Estimates, from a fitted model

For each compound: ML-estimated T_m [K]; ML-estimated formation enthalpy [eV per atom]; ML-estimated Debye temperature θ_D [kelvin]
InGdP₂O₈, 1600, -2.84, 441
Sc₂Cs, 940, 0.06, 148
TlY₂, 1700, -0.46, 213
InSb₀.₉₇N₀.₀₃, 790, -0.12, 203
Li2TiAs2Se4S2, 820, -0.81, 228
SnCl₄, 290, -1.07, 135
SF5, 150, -1.77, 163
Bi₂B₅F₂₁ [No. 92], 520, -2.80, 264
Pt₂TlRb₄Cl₉, 780, -1.50, 142
Sm5Al6Pd3, 1400, -0.76, 278
Cd₃Hg₂K₆S₁₄Sn₃, 1000, -0.90, 193
Si₃InH₉ [No. 86], 350, 0.08, 249
Bi₄CsSe₂Br₉, 710, -0.84, 120
Cs4Zr2As5Se17, 890, -0.77, 155
K9SbTe6, 980, -1.02, 145
YHO₂ [No. 62], 1700, -2.92, 480
Os₇Si₃, 2200, -0.17, 354
Sc2Sb17, 820, -0.24, 199
Mo₄O₂₀Sr₃W₃, 1500, -2.44, 368
WCl₄, 610, -0.94, 163
Rb₂SiAs₂S₆, 780, -0.80, 191
NaAs [P21/c], 850, -0.40, 243
KNa₂As, 950, -0.53, 274